Surrogate-model predictions

We ran ML-predicted HSE06 on P substituting for Hf next to a Cu interstitial in o-HfO2 in Pca21 and found that its binding energy in the neutral charge state is 2.76 eV. We ran ML-predicted HSE06 on a single Ga atom replacing Hf with substitutional Ca on the Hf site as its nearest neighbour in Hf0.5Zr0.5O2 in hafnia's polar orthorhombic form, with Hf and Zr in alternate (001) planes and found that its binding energy (attraction positive) for Ca_Hf(0) + Ga_Hf(0) → Ca_Hf–Ga_Hf(0) is 0.98 eV. We ran surrogate HSE06 on the Be_i defect paired with an extra H atom between lattice sites at nearest-neighbour distance in β-Si3N4 in P63/m and found that its binding energy for Be_i(0) + H_i(-1) → Be_i–H_i(-1) is 0.79 eV. We ran ML-estimated HSE06 on the Sb_Zn-V_Zn pair in cubic ZnSe and found that its binding energy, neutral complex from neutral partners is 1.93 eV. We ran estimated HSE06 on a single Si vacancy next to P occupying one Si site in 4H-SiC in P63mc and found that its binding energy (attraction positive) for P_Si(+1) + v_Si(-3) → P_Si–v_Si(-2) is 1.6 eV. When a nearest-neighbor pair of interstitial K and Mg at a Zr site in monoclinic ZrO2 is calculated with ML-estimated HSE06, the binding energy with the Fermi level at the conduction band's bottom is 0.96 eV. When As on N's site next to Sc on Al's site in wurtzite AlN is calculated with ML-HSE06, the binding energy (positive if they attract) (As_N(+3) + Sc_Al(0) + h⁺ → As_N–Sc_Al(+4)) is 0.66 eV. When a single As atom replacing B paired with the Br_As substitutional defect at nearest-neighbour distance in c-BAs is calculated with ML-predicted HSE06, the defect-pair binding energy for As_B(0) + Br_As(+1) → As_B–Br_As(+1) is 1.04 eV. We ran ML-HSE06 on a single Ta atom replacing Ti and an interstitial Cl atom on neighbouring sites in anatase TiO2 and found that its pair binding energy at total charge +2 is -0.09 eV. When Lu on the Ti sublattice next to the H_i defect in antiferrodistortive SrTiO3 is calculated with estimated HSE06, the charge-conserving binding energy for Lu_Ti(-1) + H_i(+1) → Lu_Ti–H_i(0) is -0.09 eV. When La occupying one Ca site and P substituting for F on neighbouring sites in fluorite CaF2 is calculated with estimated HSE06, the binding energy associated with La_Ca(+1) + P_F(+2) → La_Ca–P_F(+3) is -0.57 eV. When a single C atom replacing N paired with the Ag_Ga substitutional defect at nearest-neighbour distance in wurtzite GaN is calculated with estimated HSE06, the binding energy (positive if they attract) (Ag_Ga(-2) + C_N(-1) → Ag_Ga–C_N(-3)) is -1.42 eV. When interstitial Co adjacent to the Hf-on-Si substitution in diamond cubic Si in Fd-3m is calculated with ML-estimated HSE06, the binding energy (positive if they attract) (Hf_Si(0) + Co_i(+1) → Hf_Si–Co_i(+1)) is 0.24 eV. When the first-neighbour pair formed by substitutional Au on the C site and the Al_C substitutional defect in cubic diamond (C) is calculated with surrogate HSE06, the binding energy (positive if they attract) (Al_C(+1) + Au_C(+1) → Al_C–Au_C(+2)) is 4.11 eV. When the first-neighbour pair formed by Be on the Si sublattice and an interstitial Cl atom in hafnon, HfSiO4 is calculated with ML-predicted HSE06, the energy lowering upon pairing, Be_Si(-2) + Cl_i(0) → Be_Si–Cl_i(-2) is 0.99 eV. When Si on Ge's site next to interstitial N in germanium is calculated with estimated HSE06, the binding energy with the Fermi level at the conduction band's bottom is 0.54 eV.